Rough figures, taken from calculations and perturbed at random

With approximate r2SCAN, we obtain for substitutional Mo on the Rh sublattice diffusing with a Rh vacancy in Rh (fcc) a diffusion barrier (in all three dimensions) of 2.17 eV.

With approximate HSE06, we obtain for a single Sn atom replacing Hf immediately neighbouring a single Mg atom replacing Hf in monoclinic HfO2 (remark: the host may rearrange around Mg_Hf–Sn_Hf(+2); the host may rearrange around Mg_Hf(+1)) a pair binding energy at total charge +2 of 0.39 eV.

Calculations on C on Si's site next to interstitial H in diamond cubic Si with approximate HSE06 yield a E(+1/0) − E_VBM of 0.01 eV.

Calculations on the C_O-Sc_Hf pair in Hf0.5Zr0.5O2 in hafnia's polar orthorhombic form, with Hf and Zr in alternate (001) planes with approximate HSE06 yield a binding energy of the complex formed via C_O(+2) + Sc_Hf(-1) → C_O–Sc_Hf(+1) of 1.25 eV.